Surrogate-model predictions

At the ML-predicted r2SCAN+rVV10 level, Ni(111)/PtSi(111) (remark: this method has passed no lab check, and failed one on pairs that react) shows a work of separation of 3.53 J/m².

According to ML-predicted r2SCAN+rVV10, I4/mcm Co2B(101) on I4/mmm Mn2Au(110) has a work of separation of 3.16 J/m².

At the ML-predicted r2SCAN+rVV10 level, Fe₄N(110) (Pm-3m) on Cr₃C(010) (Pnma) shows a work of separation of 6.06 J/m².

According to ML-predicted r2SCAN+rVV10, Cmcm YSi(001) on P4/mmm CuAu(001) has a work of separation of 2.92 J/m².

According to ML-predicted r2SCAN+rVV10, Pm-3n V3Ge(110) on I4/mcm Co2B(101) has a work of separation of 5.73 J/m².

At the ML-predicted r2SCAN+rVV10 level, Cu(111)/Mo₂C(101) (remark: this method has passed no lab check, and failed one on pairs that react) shows a work of separation of 3.25 J/m².

According to ML-predicted r2SCAN+rVV10, MnBi(10-10) (P6₃/mmc) on SiC(110) (F-43m) (remark: this method failed a lab check: work of separation) has a work of separation of 1.9 J/m².

At the ML-predicted r2SCAN+rVV10 level, Cd(0001) on Ti-ended Ti2SnC(0001) (211 MAX structure) (remark: this method has passed no lab check, and failed one on pairs that react) shows a work of separation of 2.84 J/m².

According to ML-predicted r2SCAN+rVV10, Cr(110)/β-gallia-structured Ga₂O₃(100) (remark: this method failed a lab check: a work of adhesion's change between two substrates) has a work of separation of 1.43 J/m².

According to ML-predicted r2SCAN+rVV10, Pt(111)/B-terminated MgB₂(0001) (remark: this method has passed no lab check, and failed one on pairs that react) has a work of separation of 4.28 J/m².

According to ML-predicted r2SCAN+rVV10, FePt(101) (P4/mmm) on CrO₂(101) (P4₂/mnm) has a work of separation of 2.35 J/m².

According to ML-predicted r2SCAN+rVV10, Ir(111)/tungsten carbide-structured TaN(10−10) (remark: this method has passed no lab check, and failed one on pairs that react) has a work of separation of 2.67 J/m².

At the ML-predicted r2SCAN+rVV10 level, Fm-3m Rh2P(111) on R-3m PdCoO2(01-12) shows a work of separation of 1.88 J/m².

At the ML-predicted r2SCAN+rVV10 level, Ca(111)/tetragonal zirconia-structured ZrO₂(001) (remark: this method failed a lab check: a work of adhesion's change between two substrates) shows a work of separation of 1.55 J/m².

At the ML-predicted r2SCAN+rVV10 level, Rb₂Se(111) (Fm-3m) on MgMoN₂(0001) (P6₃/mmc) shows a work of separation of 1.26 J/m².

At the ML-predicted r2SCAN+rVV10 level, TmIn₃(110) (Pm-3m) on Ni₃P(100) (I-4) shows a work of separation of 2.82 J/m².

According to ML-predicted r2SCAN+rVV10, Fd-3m LiZn(110) on P21/m Nb2Se3(10-1) has a work of separation of 1.14 J/m².

According to ML-predicted r2SCAN+rVV10, K₃OI(100) (Pm-3m) on MnTiO₃(10-14) (R-3) has a work of separation of 1.16 J/m².

According to ML-predicted r2SCAN+rVV10, LaCrO₃(110) (Pnma) on GaN(111)A (F-43m) has a work of separation of 2.6 J/m².

According to ML-predicted r2SCAN+rVV10, Nb₅B₆(010) (Cmmm) on FeNi₃(100) (Pm-3m) has a work of separation of 4.86 J/m².

According to ML-predicted r2SCAN+rVV10, Cd(0001) (P6₃/mmc) on CuAl₂(110) (I4/mcm) has a work of separation of 1.33 J/m².

According to ML-predicted r2SCAN+rVV10, Mo(110)/CoSi₂(111) (remark: this method has passed no lab check, and failed one on pairs that react) has a work of separation of 4.36 J/m².

At the ML-predicted r2SCAN+rVV10 level, Nb₂Se(100) (C2/m) on MgAu(110) (Pm-3m) shows a work of separation of 1.55 J/m².

At the ML-predicted r2SCAN+rVV10 level, Pt(111) (Fm-3m) on Co₂FeAl(111) (Fm-3m) shows a work of separation of 4.38 J/m².